These calculated values have been blurred a little, so none is exact.

Density functional theory with approximate r²SCAN (VASP, relaxed) puts the shift of the electron barrier for the B-on-Si defect in atomic layer 2 (site 4, next to 4 Si atoms) of the Si/amorphous Pt0.50Si0.50 junction, sample 2 at about 0.1 eV.
With exchange and correlation described by approximate r²SCAN (VASP, relaxed), the shift of the electron barrier for B for Si in plane 5 (site 4, with 4 Si as neighbours) at a contact of amorphous Ti0.50Si0.50 on Si, sample 1 is about 1.0 eV.
For the shift of the electron barrier of the Si/amorphous Ti0.50Si0.50 interface (sample 14) with B in place of Si at site 3 of layer 1 (neighboring atoms: 4 Ti and 2 Si), approximate HSE06+SOC yields about 0.07 eV.
In this work, the shift of the electron barrier for B for Ge in plane 1 (site 3, with 1 Ti, 2 Ge and 1 Si as neighbours) at a contact of amorphous Ti0.33(Si,Ge)0.67 on Si0.5Ge0.5, sample 2 at the approximate r²SCAN (Ansatz, on VASP's structure) level is about -0.04 eV.
With the approximate HSE06 (Ansatz, unrelaxed) functional, the shift of the electron barrier for P for Si in plane 3 (site 1, with 4 Si as neighbours) at a contact of amorphous Ti0.33Si0.67 on Si, sample 2 works out to -0.70 eV.
In the approximate HSE06+SOC description of the indium dopant on germanium site 15 (surrounded by 5 Ti, 2 Ge and 2 Si) in an amorphous Ti0.50(Si,Ge)0.50 contact layer on Si0.5Ge0.5 (wide sample 4), the shift of the electron barrier is about 0.05 eV.
In the approximate HSE06+SOC description of In for Si in plane 4 (site 8, with 4 Si as neighbours) at a contact of amorphous Ti0.50Si0.50 on Si, wide sample 9, the shift of the electron barrier is 0.35 eV.
If approximate r²SCAN (Ansatz, unrelaxed) is used for the C impurity occupying Si site 1 in the amorphous Ti0.50Si0.50 contact film on Si (sample 11, neighbouring atoms: 6 Ti and 2 Si), the resulting shift of the electron barrier is about -0.08 eV.
For the shift of the electron barrier of the In_Si point defect in layer 2 of Si0.5Ge0.5/a-Ni0.50(Si,Ge)0.50 interface sample 4 (site 4, coordination environment: 1 Ni, 2 Ge, 2 Si), approximate r²SCAN (VASP, relaxed, spin orbit: False) yields 0.08 eV.
We consider the Sb dopant occupying Si site 1 in layer 3 of an amorphous Ti0.50(Si,Ge)0.50 contact to Si0.5Ge0.5 (2 Ge and 2 Si nearest neighbors, sample 16), for which the approximate r²SCAN (VASP, relaxed) shift of the electron barrier is about -0.4 eV.
When P for Ge in the film (site 3, with 4 Ti and 2 Si as neighbours) at a contact of amorphous Ti0.33(Si,Ge)0.67 on Si0.5Ge0.5, sample 3 is treated with approximate HSE06 (Ansatz, unrelaxed), the shift of the electron barrier is about -0.10 eV.
Here the shift of the electron barrier for the phosphorus interstitial at site 1 (1 Ti, 2 Ge and 4 Si neighbours) in an amorphous Ti0.50(Si,Ge)0.50 contact layer on Si0.5Ge0.5 (sample 14) is given by approximate r²SCAN (VASP, unrelaxed) as 0.09 eV.
For the Ga dopant occupying Si site 1 in layer 4 of an amorphous Ti0.62(Si,Ge)0.38 contact to Si0.5Ge0.5 (2 Ge and 2 Si nearest neighbors, sample 1), the shift of the electron barrier at the approximate HSE06+SOC level of theory is about 0.85 eV.
With exchange and correlation described by approximate r²SCAN (VASP, relaxed), the shift of the electron barrier for interstitial C in an amorphous Ti0.50Si0.50 contact film on Si (site 2, coordinated to 1 Ti, sample 4) is 0.19 eV.
According to approximate HSE06+SOC, the shift of the electron barrier for As for Si in plane 4 (site 1, with 4 Si as neighbours) at a contact of amorphous Pt0.50Si0.50 on Si, sample 1 equals -1.2 eV.
Approximate r²SCAN (VASP, relaxed) puts the shift of the electron barrier for S_Ge on the film side of the a-Ti0.50(Si,Ge)0.50/Si0.5Ge0.5 contact (sample 23, site 2, neighbors: 3 Ti + 2 Ge + 1 Si) at about 0.09 eV.
With approximate HSE06+SOC, the shift of the electron barrier for the As impurity occupying Si site 1 in the amorphous Ti0.50Si0.50 contact film on Si (sample 4, neighbouring atoms: 1 Ti and 3 Si) is about 0.01 eV.
Question: For the P impurity occupying Si site 2 in the amorphous Ti0.50Si0.50 contact film on Si (sample 8, neighbouring atoms: 2 Ti and 4 Si), what is the shift of the electron barrier in approximate r²SCAN (Ansatz, on VASP's structure, k points: 4)? Answer: -0.09 eV.
